Machine-learning estimates (not first-principles results):

1L-PtTe$_{2}$/Cd(10$\bar{1}$0) interface
functional: ML-r2SCAN+rVV10
unrelaxed W$_{sep}$: 0.52 J/m2

1L-PtSe$_{2}$/V(110) interface
functional: ML-r2SCAN+rVV10
unrelaxed W$_{sep}$: 3.60 J/m2

1L-ZrSe$_{2}$/Sb(0001) interface
functional: ML-r2SCAN+rVV10
unrelaxed W$_{sep}$: 0.27 J/m2

1L-Bi$_{2}$Te$_{3}$/Tl(10$\bar{1}$0) interface
functional: ML-r2SCAN+rVV10
unrelaxed W$_{sep}$: 0.45 J/m2

1L-SnS/TiN(100) interface
functional: ML-r2SCAN+rVV10
unrelaxed W$_{sep}$: 0.74 J/m2

monolayer GeSe on PdBi2
functional: ML-r2SCAN+rVV10
unrelaxed W$_{sep}$: 0.45 J/m2

monolayer BiOI on Pt(100)
functional: ML-r2SCAN+rVV10
unrelaxed W$_{sep}$: 0.97 J/m2

1L-SnS/ZrSiTe interface
functional: ML-r2SCAN+rVV10
unrelaxed W$_{sep}$: 0.33 J/m2